formula; functional; remark; result
interface of ZnS₁₋ₓSeₓ (x = 0.6875) with InₓAl₁₋ₓAs (x = 0.1875) on a (110) Si₀.₂₁₈₇₅Ge₀.₇₈₁₂₅ substrate; ML-HSE06 + spin-orbit coupling; this method failed a lab check; valence band discontinuity ΔE_v (positive if higher in ZnS₀.₃₁₂₅Se₀.₆₈₇₅) -0.88 eV
interface of GaAs₁₋ₓSbₓ (x = 0.5) with AlAs₁₋ₓSbₓ (x = 0.875) on a (110) InAs substrate; ML-HSE06 + spin-orbit coupling; this method failed a lab check; valence band discontinuity ΔE_v (positive if higher in GaAs₀.₅Sb₀.₅) 0.32 eV
interface of Zn₀.₉₃₇₅Cd₀.₀₆₂₅S₀.₃₇₅Se₀.₆₂₅ with Si₁₋ₓGeₓ (x = 0.5) on a (001) Si₀.₅Ge₀.₅ substrate; ML-HSE06 + spin-orbit coupling; this method failed a lab check; valence band discontinuity ΔE_v (positive if higher in Zn₀.₉₃₇₅Cd₀.₀₆₂₅S₀.₃₇₅Se₀.₆₂₅) -1.21 eV
interface of InₓGa₁₋ₓAs (x = 0.5625) with InₓGa₁₋ₓAs (x = 0.625) on a (001) InP substrate; ML-HSE06 + spin-orbit coupling; this method failed a lab check; valence band discontinuity ΔE_v (positive if higher in In₀.₅₆₂₅Ga₀.₄₃₇₅As) -0.02 eV
interface of InAs₁₋ₓPₓ (x = 0.9375) with InₓGa₁₋ₓAs (x = 0.5625) on a (001) InAs substrate; ML-HSE06 + spin-orbit coupling; this method failed a lab check; valence band discontinuity ΔE_v (positive if higher in InAs₀.₀₆₂₅P₀.₉₃₇₅) -0.36 eV
interface of InₓGa₁₋ₓAs (x = 0.875) with AlAs₁₋ₓSbₓ (x = 0.5) on a (001) GaAs substrate; ML-HSE06 + spin-orbit coupling; this method failed a lab check; valence band discontinuity ΔE_v (positive if higher in In₀.₈₇₅Ga₀.₁₂₅As) 0.08 eV
GaAs0.6875P0.3125/In0.6875Ga0.3125As0.125P0.875 on Ge(110); ML-HSE06 + spin-orbit coupling; this method failed a lab check; valence band discontinuity ΔE_v (positive if higher in GaAs₀.₆₈₇₅P₀.₃₁₂₅) 0.14 eV
interface of In₀.₃₇₅Ga₀.₆₂₅As₀.₀₆₂₅Sb₀.₉₃₇₅ with HgₓCd₁₋ₓSe (x = 0.6875) on a (110) GaSb substrate; ML-HSE06 + spin-orbit coupling; this method failed a lab check; valence band discontinuity ΔE_v (positive if higher in In₀.₃₇₅Ga₀.₆₂₅As₀.₀₆₂₅Sb₀.₉₃₇₅) 0.91 eV
InAs/In0.125Al0.8125Ga0.0625As0.6875Sb0.3125 on GaP0.125Sb0.875(110); ML-HSE06 + spin-orbit coupling; this method failed a lab check; valence band discontinuity ΔE_v (positive if higher in InAs) 0.04 eV
In0.0625Al0.9375As/Si0.5625Ge0.4375 on Ge0.9375Sn0.0625(001); ML-HSE06 + spin-orbit coupling; this method failed a lab check; valence band discontinuity ΔE_v (positive if higher in In₀.₀₆₂₅Al₀.₉₃₇₅As) -0.75 eV
interface of AlAs with Zn₀.₄₃₇₅Cd₀.₅₆₂₅S₀.₄₃₇₅Se₀.₅₆₂₅ on a (001) GaAs substrate; ML-HSE06 + spin-orbit coupling; this method failed a lab check; valence band discontinuity ΔE_v (positive if higher in AlAs) 0.59 eV
interface of AlAs with In₀.₁₂₅Ga₀.₈₇₅As₀.₂₅P₀.₇₅ on a (001) GaAs substrate; ML-HSE06 + spin-orbit coupling; this method failed a lab check; valence band discontinuity ΔE_v (positive if higher in AlAs) -0.33 eV
interface of AlAs₁₋ₓPₓ (x = 0.9375) with GaAs₁₋ₓSbₓ (x = 0.375) on a (001) GaAs substrate; ML-HSE06 + spin-orbit coupling; this method failed a lab check; valence band discontinuity ΔE_v (positive if higher in AlAs₀.₀₆₂₅P₀.₉₃₇₅) -1.45 eV
interface of Hg₀.₃₁₂₅Cd₀.₂₅Mg₀.₄₃₇₅S₀.₆₈₇₅Se₀.₃₁₂₅ with Cd₀.₈₁₂₅Mg₀.₁₈₇₅S₀.₈₇₅Te₀.₁₂₅ on a (001) Hg₀.₂₅Mg₀.₇₅Se substrate; ML-HSE06 + spin-orbit coupling; this method failed a lab check; valence band discontinuity ΔE_v (positive if higher in Hg₀.₃₁₂₅Cd₀.₂₅Mg₀.₄₃₇₅S₀.₆₈₇₅Se₀.₃₁₂₅) -0.19 eV
interface of InₓAl₁₋ₓN (x = 0.125) with GaN on a (0001) Al₀.₁₈₇₅Ga₀.₈₁₂₅N substrate; ML-HSE06 + spin-orbit coupling; this method failed a lab check; valence band discontinuity ΔE_v (positive if higher in In₀.₁₂₅Al₀.₈₇₅N) -0.47 eV
interface of Si₀.₂₅Ge₀.₆₈₇₅Sn₀.₀₆₂₅ with AlₓGa₁₋ₓAs (x = 0.875) on a (001) Ge substrate; ML-HSE06 + spin-orbit coupling; this method failed a lab check; valence band discontinuity ΔE_v (positive if higher in Si₀.₂₅Ge₀.₆₈₇₅Sn₀.₀₆₂₅) 1.00 eV
interface of InₓAl₁₋ₓP (x = 0.75) with MgSe on a (110) Ge substrate; ML-HSE06 + spin-orbit coupling; this method failed a lab check; valence band discontinuity ΔE_v (positive if higher in In₀.₇₅Al₀.₂₅P) 1.31 eV
interface of Si₁₋ₓGeₓ (x = 0.46875) with Si₁₋ₓGeₓ (x = 0.125) on a (001) Si₀.₁₈₇₅Ge₀.₈₁₂₅ substrate; ML-HSE06 + spin-orbit coupling; this method failed a lab check; valence band discontinuity ΔE_v (positive if higher in Si₀.₅₃₁₂₅Ge₀.₄₆₈₇₅) 0.16 eV
interface of InₓAl₁₋ₓAs (x = 0.375) with InAs₁₋ₓSbₓ (x = 0.0625) on a (001) GaSb substrate; ML-HSE06 + spin-orbit coupling; this method failed a lab check; valence band discontinuity ΔE_v (positive if higher in In₀.₃₇₅Al₀.₆₂₅As) -0.16 eV
In0.0625Al0.9375Sb/ZnTe on GaSb(001); ML-HSE06 + spin-orbit coupling; this method failed a lab check; valence band discontinuity ΔE_v (positive if higher in In₀.₀₆₂₅Al₀.₉₃₇₅Sb) 0.42 eV
In0.1875Al0.8125Sb/InP0.9375Sb0.0625 on InP(001); ML-HSE06 + spin-orbit coupling; this method failed a lab check; valence band discontinuity ΔE_v (positive if higher in In₀.₁₈₇₅Al₀.₈₁₂₅Sb) 0.85 eV
interface of GaAs₀.₄₃₇₅P₀.₀₆₂₅Sb₀.₅ with AlAs₁₋ₓSbₓ (x = 0.5625) on a (001) InP substrate; ML-HSE06 + spin-orbit coupling; this method failed a lab check; valence band discontinuity ΔE_v (positive if higher in GaAs₀.₄₃₇₅P₀.₀₆₂₅Sb₀.₅) 0.37 eV
AlAs0.25Sb0.75/Al0.5625Ga0.4375As0.125Sb0.875 on InAs0.5625P0.4375(001); ML-HSE06 + spin-orbit coupling; this method failed a lab check; valence band discontinuity ΔE_v (positive if higher in AlAs₀.₂₅Sb₀.₇₅) -0.31 eV
interface of In₀.₈₇₅Al₀.₁₂₅As₀.₃₁₂₅P₀.₆₈₇₅ with InₓGa₁₋ₓP (x = 0.9375) on a (110) Zn₀.₁₈₇₅Mg₀.₈₁₂₅S substrate; ML-HSE06 + spin-orbit coupling; this method failed a lab check; valence band discontinuity ΔE_v (positive if higher in In₀.₈₇₅Al₀.₁₂₅As₀.₃₁₂₅P₀.₆₈₇₅) 0.15 eV
interface of AlP with AlSb on a (110) GaP substrate; ML-HSE06 + spin-orbit coupling; this method failed a lab check; valence band discontinuity ΔE_v (positive if higher in AlP) -1.89 eV
In0.375Ga0.625As/In0.75Al0.25As on In0.375Al0.625As(001); ML-HSE06 + spin-orbit coupling; this method failed a lab check; valence band discontinuity ΔE_v (positive if higher in In₀.₃₇₅Ga₀.₆₂₅As) 0.03 eV
Zn0.9375Cd0.0625Te/Hg0.125Cd0.875Se on ZnTe(001); ML-HSE06 + spin-orbit coupling; this method failed a lab check; valence band discontinuity ΔE_v (positive if higher in Zn₀.₉₃₇₅Cd₀.₀₆₂₅Te) 0.68 eV
interface of In₀.₃₇₅Ga₀.₆₂₅As₀.₈₁₂₅Sb₀.₁₈₇₅ with InₓGa₁₋ₓAs (x = 0.125) on a (001) InP substrate; ML-HSE06 + spin-orbit coupling; this method failed a lab check; valence band discontinuity ΔE_v (positive if higher in In₀.₃₇₅Ga₀.₆₂₅As₀.₈₁₂₅Sb₀.₁₈₇₅) 0.08 eV
Zn0.25Cd0.75Se/Zn0.25Mg0.75Se0.75Te0.25 on InAs(001); ML-HSE06 + spin-orbit coupling; this method failed a lab check; valence band discontinuity ΔE_v (positive if higher in Zn₀.₂₅Cd₀.₇₅Se) 0.12 eV
interface of AlₓGa₁₋ₓAs (x = 0.5) with Hg₀.₁₈₇₅Zn₀.₁₈₇₅Mg₀.₆₂₅S on a (001) GaAs substrate; ML-HSE06 + spin-orbit coupling; this method failed a lab check; valence band discontinuity ΔE_v (positive if higher in Al₀.₅Ga₀.₅As) 1.61 eV
interface of In₀.₁₈₇₅Al₀.₁₂₅Ga₀.₆₈₇₅As with InₓAl₁₋ₓP (x = 0.5) on a (001) GaAs substrate; ML-HSE06 + spin-orbit coupling; this method failed a lab check; valence band discontinuity ΔE_v (positive if higher in In₀.₁₈₇₅Al₀.₁₂₅Ga₀.₆₈₇₅As) 0.78 eV
interface of In₀.₇₅Ga₀.₂₅As₀.₄₃₇₅P₀.₁₈₇₅Sb₀.₃₇₅ with AlAs₁₋ₓSbₓ (x = 0.9375) on a (001) In₀.₂₅Al₀.₇₅Sb substrate; ML-HSE06 + spin-orbit coupling; this method failed a lab check; valence band discontinuity ΔE_v (positive if higher in In₀.₇₅Ga₀.₂₅As₀.₄₃₇₅P₀.₁₈₇₅Sb₀.₃₇₅) 0.17 eV